At the ML-r2SCAN level, Li<sub>2</sub>SrPbV<sub>2</sub>O<sub>8</sub> in P-1 shows an effective mass of a hole (m*<sub>h</sub>) of 4.6 m_e. At the ML model of a dielectric-dependent hybrid + spin-orbit coupling level, NaTaO<sub>3</sub>/Ba<sub>0.5</sub>Pb<sub>0.5</sub>Hf<sub>0.25</sub>Ge<sub>0.75</sub>O<sub>3</sub> (substrate: PbTiO<sub>3</sub>(001)) (remark: this method failed a lab check) shows a CBO (Ba<sub>0.5</sub>Pb<sub>0.5</sub>Hf<sub>0.25</sub>Ge<sub>0.75</sub>O<sub>3</sub> relative to NaTaO<sub>3</sub>) of -0.23 eV. According to ML-HSE06 + spin-orbit coupling, InGaAs (12.5% In)/Zn<sub>0.9375</sub>Cd<sub>0.0625</sub>S<sub>0.8125</sub>Te<sub>0.1875</sub> (substrate: GaAs(110)) (remark: this method failed a lab check) has a VBO (In<sub>0.125</sub>Ga<sub>0.875</sub>As relative to Zn<sub>0.9375</sub>Cd<sub>0.0625</sub>S<sub>0.8125</sub>Te<sub>0.1875</sub>) of 0.92 eV. According to ML-HSE06 + spin-orbit coupling, Hg<sub>0.6875</sub>Zn<sub>0.3125</sub>S<sub>0.375</sub>Te<sub>0.625</sub>/In<sub>0.5</sub>Al<sub>0.5</sub>As<sub>0.6875</sub>Sb<sub>0.3125</sub> (substrate: InP(001)) (remark: this method failed a lab check) has a CBO (In<sub>0.5</sub>Al<sub>0.5</sub>As<sub>0.6875</sub>Sb<sub>0.3125</sub> relative to Hg<sub>0.6875</sub>Zn<sub>0.3125</sub>S<sub>0.375</sub>Te<sub>0.625</sub>) of 0.80 eV. At the ML-r2SCAN level, the strontium hafnium sulfide Sr<sub>2</sub>HfS<sub>4</sub> in I4/mmm shows a modulus of elasticity in shear of 34.1 GPa. According to ML-r2SCAN, Er3Zn3Si4Ni3 in Pm-3m has a bulk resistivity at room temperature of 23.8 uOhm cm. According to ML-r2SCAN, intermetallic TaVW<sub>4</sub> in P6/mmm has a predicted energy gap of 0.00 eV. According to ML-r²SCAN+rVV10, Rb<sub>3</sub>Te<sub>3</sub>MoSe<sub>3</sub>Cl in F-43m has an effective mass of electrons of 1.08 m_e. According to ML-RPBE, a (0001) slab of intermetallic ThMo<sub>4</sub>Al<sub>8</sub> in P6<sub>3</sub>/mmc has an E<sub>ad</sub> of H using RPBE of -0.50 eV. At the ML-HSE06 + spin-orbit coupling level, In<sub>0.8125</sub>Al<sub>0.125</sub>Ga<sub>0.0625</sub>As/InAlSb (25% In) (substrate: InAs(001)) (remark: this method failed a lab check) shows a VBO (In<sub>0.8125</sub>Al<sub>0.125</sub>Ga<sub>0.0625</sub>As relative to In<sub>0.25</sub>Al<sub>0.75</sub>Sb) of -0.44 eV. At the ML-HSE06 + spin-orbit coupling level, In<sub>0.0625</sub>Al<sub>0.875</sub>Ga<sub>0.0625</sub>Sb/Al<sub>0.875</sub>Ga<sub>0.125</sub>As<sub>0.0625</sub>Sb<sub>0.9375</sub> (substrate: InAs<sub>0.9375</sub>Sb<sub>0.0625</sub>(110)) (remark: this method failed a lab check) shows a CBO (Al<sub>0.875</sub>Ga<sub>0.125</sub>As<sub>0.0625</sub>Sb<sub>0.9375</sub> relative to In<sub>0.0625</sub>Al<sub>0.875</sub>Ga<sub>0.0625</sub>Sb) of 0.02 eV. At the ML-r²SCAN+rVV10 level, the (11-20) surface of TlLaSeS in R3m shows a surface energy of 0.65 J/m2. According to ML-r2SCAN, α-Ga<sub>2</sub>O<sub>3</sub> (0001) with a Ti<sub>3</sub>Rh<sub>5</sub> overlayer has an interfacial energy of 0.00 J/m2. At the ML-r2SCAN level, the (110) surface of Sc3Ni2P4 in Cmcm shows a workfunction of 4.18 eV. At the ML-r²SCAN+rVV10 with HSE06 band edges level, monolayer GaSe on Au(110) (remark: this method failed a lab check) shows an n-SBH of 0.81 eV. At the ML-r2SCAN level, a (011) slab of intermetallic Mn<sub>3</sub>Ir in Immm shows a workfunction of 3.88 eV.